Machine-learning estimates for possibly hypothetical materials (not first-principles results).

P63/mmc MoSe2(0001) on Pm-3m BaNbO3(110) by ML-r2SCAN+rVV10 -> shortest distance across the interface 2.94 angstrom